Machine-learning estimates, not calculations

{"formula": "monoclinic HfO2", "case": "Mn_Hf substitution beside a Ca atom occupying a Hf site", "xc": "ML-predicted HSE06", "remark": "shallow levels aren't counted", "(0/-1) level measured from the valence band maximum [eV]": 1.36}
{"formula": "wurtzite GaN", "case": "Cl occupying one N site immediately neighbouring one P atom in place of a host N atom", "xc": "ML-predicted HSE06", "remark": "shallow levels aren't counted", "transition level above valence band (+2/0) [eV]": 2.99}
{"formula": "zinc-blende ZnSe", "sg": "F-43m", "case": "Cl_i-K_i pair", "xc": "surrogate HSE06", "remark": "shallow levels aren't counted", "transition level above valence band (+1/0) [eV]": 0.39}
{"formula": "cubic diamond (C)", "case": "As_C-Zn_C complex", "xc": "estimated HSE06", "remark": "shallow levels aren't counted", "ε(0/-1) − E_V [eV]": 2.58}
{"formula": "HfZrO4", "sg": "Pc", "case": "B on Hf's site next to C on Zr's site, an ordered alloy", "xc": "estimated HSE06", "remark": "shallow levels aren't counted", "ε(-5/-6) − E_V [eV]": 5.52}
{"formula": "β-Ga2O3", "case": "carbon on the gallium site next to a nitrogen atom occupying an oxygen site", "xc": "surrogate HSE06", "remark": "shallow levels aren't counted", "+4/+2 level, VBM-referenced [eV]": 1.32}
{"formula": "HfSiO4", "sg": "I41/amd", "case": "complex of F replacing an O atom and a W atom occupying a Hf site", "xc": "estimated HSE06", "remark": "shallow levels aren't counted", "transition level for -2/-3 relative to the VBM [eV]": 6.29}
{"formula": "fluorite CaF2", "case": "vacancy on the F sublattice and Sn substituting for Ca on neighbouring sites", "xc": "ML-HSE06", "remark": "shallow levels aren't counted", "+1/0 charge-state transition energy above the VBM [eV]": 7.09}
{"formula": "diamond cubic Si", "case": "Pt_Si-Mn_i complex", "xc": "estimated HSE06", "remark": "shallow levels aren't counted", "energy of the +1/0 transition above the valence band top [eV]": 0.67}
{"formula": "Si2N2O", "sg": "Cmc21", "case": "Li substituting for Si paired with one Mn atom in place of a host Si atom at nearest-neighbour distance", "xc": "estimated HSE06", "remark": "shallow levels aren't counted", "transition level above valence band (0/-1) [eV]": 1.68}
{"formula": "α-quartz SiO2", "case": "nearest-neighbour configuration of one Zn atom in place of a host Si atom and an extra Li atom between lattice sites", "xc": "ML-predicted HSE06", "remark": "shallow levels aren't counted", "0/-1 ionization level above the VBM [eV]": 1.64}
{"formula": "4H-SiC", "case": "one Au atom in place of a host C atom paired with a single C atom replacing Si at nearest-neighbour distance", "xc": "ML-predicted HSE06", "remark": "shallow levels aren't counted", "ε(+2/+1) − E_V [eV]": 0.21}